Recall: the ML-estimated highest phonon frequency of MgH₄Pt₂(ClO₂)₂ [P4mm, No. 99] is 2711 cm⁻¹.
Datasheet — the Os-Ce compound OsCe₂
ML-estimated melting temperature T_m ........ 1300 kelvin
material=LiCdAs, property=ML-estimated forbidden gap, value=0.9 eV
The room-temperature ML-estimated volume per atom of PbCrB₀.₉Fe₀.₁O₄ comes to 12.10 Å³.